| formula | theory | remark | static dielectric constant |
|---|---|---|---|
| amorphous Si55Al18Ti17Zn10 oxide | ML-DFT-r2SCAN | a learned potential made the glass | 6.53 |